Estimates, from a fitted model

For each compound: ML-estimated Debye temperature θ_D [K]; ML-estimated volume per atom [Å³]; ML-estimated Young's modulus [GPa]; ML-estimated thermal conductivity [W/(cm K)]; ML-estimated heat of formation [eV/atom]
Ba-Ta-Pt compound Ba$_{2}$Ta$_{3}$Pt$_{28}$ is 240 16.42 200 0.17 -0.37
Lu-Tl-Ni compound LuTlNi$_{4}$ is 270 14.30 150 0.15 -0.34
Mn-Mo compound Mn$_{0.55}$Mo$_{0.45}$ is 420 13.56 240 0.11 -0.02
Ni0.1Pt0.9S2 (P-3m1) is 260 18.08 90 0.39 -0.37
tantalum lead iron oxide Ta$_{2}$Pb$_{3}$FeO$_{9}$ is 310 13.44 140 0.015 -2.2
calcium strontium palladium phosphide Ca$_{0.19}$Sr$_{0.81}$Pd$_{3}$P is 230 17.66 120 0.16 -0.8
rhodium(II) oxide is 390 10.85 160 0.34 -0.70
calcium barium phosphide Ca$_{2}$Ba$_{6}$P$_{5}$ (I4/mmm, No. 139) is 220 33.5 48 0.011 -1.2